Surrogate-model predictions (not calculations).

[ML-r2SCAN+rVV10] monolayer MoS2/Mo(111): unrelaxed work of separation W_sep = 2.1 J/m^2
[ML-r2SCAN] amorphous SiO2/HfO2 stack with an oxide layer whose cations are 50% aluminum and 50% ytterbium (remark: a learned potential made the glass; this method failed a lab check; the HfO2 is largely crystalline): ΔVt = -0.08 V
[ML-HSE06] Ga2CdSe4 [I-4]: ε_∞ = 6.3
[ML-r2SCAN with HSE06 band edges] F-terminated diamond(110) with a TaAl3 overlayer (remark: this method failed a lab check): Schottky barrier height for electrons = 1.1 eV
[an ML model of the study of adsorption in HSE06+D4 (starting from r2SCAN's structures)] HfZrH2 [Amm2], (120) surface: HSE06-D4 adsorption energy of OH = -2.5 eV
[ML-r2SCAN+rVV10] P42/mnm MoO2(101) on C2/c Y2SiO5(11-1) (remark: this method failed a lab check): interface separation energy = 1.6 J/m^2
[ML-r2SCAN] ThCeCN(100) [P4/mmm]: E_ads(F) from r2SCAN = -2.6 eV
[ML-r2SCAN] Pt2Pd4Sn9MnHo [P4mm]: plasma frequency = 3.8 eV